ML-r²SCAN gives non-crystalline Mn-B-Zn (40 at.% B and 18 at.% Zn, balance Mn) (remark: a learned potential made the glass) a dens. of 6.13 g/cm^3.

ML-r²SCAN predicts that the SrAg₆Al₄(0001) surface (P6̄m2, no. 187) has a surface energy of 1.03 J m⁻².

ML-r²SCAN gives MgZn₄Ga (F4̄3m, no. 216) a B_0 of 70 GPa.

ML-r²SCAN gives Mg₂Mn₉Pt (P4/mmm, no. 123) a B_0 of 76 GPa.

an ML model of a dielectric-dependent hybrid + spin-orbit coupling predicts that NaNbO3/Ba0.5Pb0.5TiO3 on CaTiO3(001) (remark: this method failed a lab check) has a VBM of NaNbO₃ relative to Ba₀.₅Pb₀.₅TiO₃ of -1.46 eV.

ML-r²SCAN+rVV10 with HSE06 band edges predicts that HfSe₂ monolayer contacted by Ir(111) (remark: this method failed a lab check) has a Φ_Bn of 0.43 eV.

ML-r²SCAN+rVV10 predicts that a-Sn-As (34 at.% As, balance Sn) (remark: a learned potential made the glass) has a Young's modulus E of 42.2 GPa.

ML-r²SCAN+rVV10 gives Re(0001) bonded to quartz-structured SiO₂(0001) (remark: this method failed a lab check) a work of separation W_sep of 0.33 J m⁻².

ML-r²SCAN+rVV10 predicts that MoS₂ monolayer contacted by CuZn(110) has a W_ad (unrelaxed) of 0.66 J m⁻².

ML-r²SCAN+rVV10 predicts that CsNiCl₆ (P1̄, no. 2) has a hole effective mass of 4.3 m_e.

ML-r²SCAN+rVV10 with HSE06 band edges gives a missing As atom (v_As) in ordered Ba₀.₇₅Ca₀.₂₅Sn₂HgAs₄ (P1̄, no. 2) (in the growth that favours it most) (remark: further charges may be stable) a formation energy with the Fermi level at midgap of 1.04 eV.

ML-r²SCAN gives non-crystalline Se-As-Ge (35 at.% As and 28 at.% Ge, balance Se) (remark: a learned potential made the glass) an ε_s of 13.7.